According to ML-r²SCAN+rVV10, GaPSe4 (space group No. 112) has an energy separation between the two highest valence bands of 0.500 eV.
At the ML-r²SCAN + spin-orbit coupling level, rubidium potassium cadmium arsenide (RbKCd2As2) (space group No. 99) shows a VB spin splitting of 0.05 meV.
At the ML-DFT (r2SCAN) level, O3SiZn (space group No. 119) (300 K) shows a phonon frequency below which 90% of the heat is carried of 224 cm^-1.
According to ML-DFT (r2SCAN), yttrium zirconium nitride (Y5ZrN6) (space group No. 12) has a reflectance at 550 nm of 18.0 %.
At the ML-r²SCAN+U shifted to the HSE06 gap level, K2NaFeF6 (space group Fm-3m) shows a refractive index at 589 nm of 1.46.
According to ML-DFT (r2SCAN), BaO6TeTi (space group No. 163) has a ν of the strongest IR band of 447 cm^-1.
At the ML-DFT (r2SCAN) level, intermetallic TiV3Pd12 (space group No. 123) shows an ε2^inter(1 eV) of 39.7.
At the ML-hybrid DFT (HSE06) level, strontium neodymium magnesium oxide (SrNd4Mg2O9) (space group No. 2) shows a refractive index anisotropy (Δn) of 0.042.
At the ML-r²SCAN + spin-orbit coupling level, H14O6P2 (space group No. 139) shows a VB spin splitting of 0.00 meV.
According to ML-r²SCAN+U+rVV10, SbCaBe2Cl8 (space group P-1) has a ΔHf (incl. SOC) of -1.66 eV atom⁻¹.
According to ML-r²SCAN+rVV10, BiInLaSi (space group No. 47) has a C13 of 44 GPa.
At the ML-DFT (r2SCAN) level, Cu3Pt3S4Se2 (space group No. 84) shows a dip reflectivity R_dip of 34.5 %.
According to ML-DFT (r2SCAN), Mg4TiZn5 (space group P4/mmm) has a Fermi-level density of states of 0.328 per eV per atom.
At the ML-r²SCAN+rVV10 shifted to the HSE06 gap level, AsBr5Sr4 (space group No. 71) shows a static refractive index n(0) of 1.95.
According to ML-DFT (r2SCAN), intermetallic TiVW2 (space group No. 225) has an absolute DOS spin polarization at EF of 0.9 %.
At the ML-DFT (r2SCAN) level, intermetallic Ta4PtZn2 (space group No. 71) shows a C13 of 141 GPa.